Surrogate-model predictions

4H-SiC in P63mc, B on C's site next to Mg on C's site by ML-estimated HSE06 => complex binding energy (B_C[-1] + Mg_C[0] → (B_C–Mg_C)[-1], positive if bound) 0.73 eV
diamond cubic Si in Fd-3m, Ge on Si's site next to interstitial Ni by ML-estimated HSE06 => complex binding energy (Ge_Si[0] + Ni_i[0] → (Ge_Si–Ni_i)[0], positive if bound) -0.07 eV
baddeleyite-type HfO2, F interstitial complexed with Se on the O site (F_i–Se_O) by ML-predicted HSE06 => complex binding energy (Se_O[0] + F_i[-1] → (Se_O–F_i)[-1], positive if bound) 0.52 eV
α-quartz SiO2, Cr interstitial complexed with Cu on the Si site (Cr_i–Cu_Si) by surrogate HSE06 => complex binding energy (Cu_Si[-2] + Cr_i[+1] → (Cu_Si–Cr_i)[-1], positive if bound) 4.32 eV
wurtzite ZnO in P63mc, Ga on O's site next to interstitial Na by ML-HSE06 => complex binding energy (Ga_O[+3] + Na_i[+1] → (Ga_O–Na_i)[+4], positive if bound) -0.96 eV
h-BN in No. 194, N vacancy complexed with Hf on the B site (VN–HfB) by surrogate HSE06 => complex binding energy (Fermi energy at mid-gap, positive if bound) 3 eV
m-ZrO2, P on the Zr site complexed with Fe on the Zr site (PZr–FeZr) by ML-predicted HSE06 => complex binding energy (Fe_Zr[-2] + P_Zr[+1] → (Fe_Zr–P_Zr)[-1], positive if bound) 0.81 eV
tetragonal SrTiO3 in I4/mcm, K on Sr's site next to W on Ti's site by ML-estimated HSE06 => complex binding energy (K_Sr[-1] + W_Ti[+1] → (K_Sr–W_Ti)[0], positive if bound) -0.06 eV
corundum (Al2O3), Se on the O site complexed with Ni on the Al site (SeO–NiAl) by estimated HSE06 => complex binding energy (Ni_Al[-3] + Se_O[0] → (Ni_Al–Se_O)[-3], positive if bound) 1.16 eV
beta-Ga2O3 in No. 12, Ga self-interstitial complexed with Te on the O site (Ga_i–Te_O) by ML-estimated HSE06 => complex binding energy (neutral pair from neutral constituents, positive if bound) 0.47 eV
diamond-cubic Ge in No. 227, substitutional Zn impurity complexed with a substitutional Ag impurity (ZnGe–AgGe) by ML-estimated HSE06 => complex binding energy (Fermi energy at the conduction band edge, positive if bound) -0.16 eV
ordered Hf0.5Zr0.5O2 in No. 7, Zn on the Zr site complexed with Si on the Hf site (ZnZr–SiHf), ordered alloy phase by ML-estimated HSE06 => complex binding energy (Si_Hf[+1] + Zn_Zr[0] → (Si_Hf–Zn_Zr)[+1], positive if bound) 0.95 eV
bixbyite In2O3, W on the In site complexed with Be on the In site (WIn–BeIn) by ML-predicted HSE06 => complex binding energy (Fermi energy at the conduction band edge, positive if bound) 1.45 eV
wurtzite GaN in P63mc, Ag on Ga's site next to interstitial Li by ML-predicted HSE06 => complex binding energy (Ag_Ga[0] + Li_i[+1] → (Ag_Ga–Li_i)[+1], positive if bound) 0.38 eV
cassiterite (SnO2), Sn vacancy complexed with W on the Sn site (VSn–WSn) by ML-predicted HSE06 => complex binding energy (W_Sn[+2] + V_Sn[-3] → (W_Sn–V_Sn)[-1], positive if bound) 3.96 eV
wurtzite AlN, Mg on the Al site complexed with Lu on the Al site (MgAl–LuAl) by ML-predicted HSE06 => complex binding energy (Lu_Al[0] + Mg_Al[-1] → (Lu_Al–Mg_Al)[-1], positive if bound) -0.01 eV